Surrogate-model predictions

| Compound | Symmetry | Case | Theory | Remark | Result |
|---|---|---|---|---|---|
| SiGe | F-43m | Ni migration by the interstitial mechanism, ordered zinc-blende, charge 0 | ML-predicted r2SCAN | - | migration enthalpy 0.47 eV |
| 4H-SiC | - | Br_C-Ti_Si complex | ML-HSE06 | - | reaction energy gain for Br_C(-1) + Ti_Si(0) → Br_C–Ti_Si(-1) 1.42 eV |
| hafnon, HfSiO4 | - | F_O-Si_Hf complex | ML-HSE06 | - | defect-pair binding energy for F_O(+1) + Si_Hf(-1) → F_O–Si_Hf(0) 1.22 eV |
| Si-I | - | Al on the Si sublattice and substitutional Au on the Si site side by side | ML-HSE06 | - | fixed-charge binding energy (q = -2) 0.31 eV |
| zinc-blende BAs | - | Fe_B-Cu_i complex | ML-predicted HSE06 | shallow levels aren't counted | transition level for +2/0 relative to the VBM 0.2 eV |
| monoclinic HfO2 | - | Si_O-Y_Hf complex | estimated HSE06 | shallow levels aren't counted | transition level above valence band (-1/-2) 3.66 eV |
| hexagonal La2O3 | - | nearest-neighbour configuration of substitutional Ge on the La site and Na at a site normally held by La | ML-HSE06 | shallow levels aren't counted | CBM-referenced depth of ε(-1/-3) 1.7 eV |
| bulk 2H-MoS2 | - | Na substituting for Mo in the first coordination shell of one Se atom in place of a host S atom | estimated HSE06 | - | binding energy when E_F lies at mid-gap 0.17 eV |
| monoclinic ZrO2 | - | Fe_i-Ni_i complex | estimated HSE06 | - | binding energy of the complex formed via Fe_i(-1) + Ni_i(-1) → Fe_i–Ni_i(-2) 0.58 eV |
| monoclinic Ga2O3 | - | vacant Ga site beside Ca substituting for Ga | ML-predicted HSE06 | - | neutral binding energy 1.84 eV |
| garnet Y3Al5O12 | - | B(i), q = -1 | estimated HSE06 | - | kinetic barrier to long-range diffusion 1.43 eV |
| cubic GaSb | - | Ga_Sb-W_Ga pair | ML-HSE06 | shallow levels aren't counted | 0/-1 level relative to the VBM 0.12 eV |
| zinc-blende ZnS | - | nearest-neighbour pair of an extra S atom between lattice sites and Ca substituting for Zn | estimated HSE06 | shallow levels aren't counted | transition level above valence band (+2/+1) 0.25 eV |
| Ge | Fd-3m | diffusing Y interstitials [+3], diamond-cubic | ML-estimated r2SCAN | - | hopping barrier for long-range diffusion 1.34 eV |
| bixbyite In2O3 | - | Te on the O sublattice and a single Be atom replacing In on neighbouring sites | ML-HSE06 | shallow levels aren't counted | thermodynamic charge transition level (+1/-1) from the valence band 1.97 eV |
| zinc-blende GaP | F-43m | Te_P-Te_P complex | surrogate HSE06 | - | binding energy of the +2 complex -0.41 eV |
| wurtzite AlN | P63mc | Fe in place of one Al atom next to Li on the Al site | estimated HSE06 | shallow levels aren't counted | (-2/-3) level measured from the valence band maximum 4.64 eV |
| rutile GeO2 | - | chromium interstitial beside yttrium on the germanium site | ML-predicted HSE06 | - | fixed-charge binding energy (q = +1) 1.2 eV |
| θ-Al2O3 | - | nearest-neighbour pair of As at a site normally held by Al and Li substituting for Al | ML-HSE06 | - | binding energy with pair and constituents neutral 5.93 eV |
| wurtzite GaN | - | nearest-neighbour configuration of Ba substituting for Ga and the Ga monovacancy | ML-estimated HSE06 | shallow levels aren't counted | location of ε(+1/0) above the valence band edge 0.85 eV |
| NiSi2 | Fm-3m | Mn_Si + V_Si complex, fluorite-type | estimated r2SCAN | - | hopping barrier for long-range diffusion 1.78 eV |
| CdTe | F-43m | Co_int(+1), zinc-blende | ML-HSE06 | - | migration barrier 0.44 eV |
| wurtzite ZnO | - | Fe on the Zn sublattice adjacent to Ag at a site normally held by Zn | estimated HSE06 | - | binding energy (positive if they attract) (between neutral defects) 1.31 eV |
| zinc-blende AlAs | - | Au interstitial in charge state +1 | ML-estimated r2SCAN | - | migration barrier 0.44 eV |